At the ML-HSE06, on the structure from r²SCAN level, Ca5Ge2N6 (C2/c, No. 15) shows an ε_∞ (HSE06) of 4.8.

According to ML-DFT (r2SCAN), EuV2O6(IO3) (Pbcm) has a high-frequency relative permittivity of 4.8.

At the ML-r²SCANh level, Hg8Mg7PbO16 (C2/m, No. 12) shows a high-frequency relative permittivity of 4.7.

According to ML-r²SCAN and r²SCAN+rVV10, CdAl2Te3S (P1) has a high-frequency relative permittivity of 6.6.

At the ML-hybrid DFT (HSE06) level, SnNa3F7 (Cm, No. 8) shows a high-frequency relative permittivity of 1.9.

At the ML-DFT (r2SCAN) level, AlSbO4 (P21/c) shows a high-frequency relative permittivity of 3.7.

At the ML-hybrid DFT (HSE06) level, ThZnO3 (R-3, No. 148) shows a high-frequency relative permittivity of 4.1.

At the ML-r²SCAN and r²SCAN+rVV10 level, YKS2 (R-3m, No. 166) shows a high-frequency relative permittivity of 4.5.